Estimates from a network trained on simulations for real and hypothetical materials (not first-principles results):

[ML-PBE0] monoclinic V2Rb2Cs2O7 (space group C2/m): estimated bandgap energy = 6.00 eV
[ML-GW (G0W0@r2SCAN)] monoclinic Sn3Ag2Cu4CoFe2S12 (space group Cc): estimated bandgap energy = 0.68 eV
[ML-DFT-HSE06] tetragonal PuYO4 (space group P4/mmm): estimated bandgap energy = 1.66 eV
[ML-DFT-HSE06] monoclinic CrGe11O25 (space group P2): estimated bandgap energy = 2.86 eV
[ML-DFT-HSE06] tetragonal Cd2GeGaTe4 (space group I-42m): estimated bandgap energy = 0.00 eV
[ML-GW (G0W0@r2SCAN)] triclinic Zn3In3P3Ru2S7 (space group P-1): estimated bandgap energy = 1.48 eV
[ML-DFT-HSE06] monoclinic SnCrTe3 (space group P21/m): estimated bandgap energy = 0.00 eV
[ML-DFT-HSE06] Ba7As14PtRhAu14 (space group I4/mmm): estimated bandgap energy = 0.00 eV
[ML-DFT-HSE06] monoclinic BeCN2 (space group P21): estimated bandgap energy = 3.57 eV
[ML-G0W0 with spin-orbit coupling] orthorhombic GaBiSe3 (space group Ama2): estimated bandgap energy = 1.78 eV
[ML-DFT-HSE06] monoclinic PaSrCl6 (space group C2/m): estimated bandgap energy = 3.29 eV
[ML-DFT-HSE06] hexagonal SrDy2O7Y2 (space group P63/m) (remark: 4f levels left out): estimated bandgap energy = 4.97 eV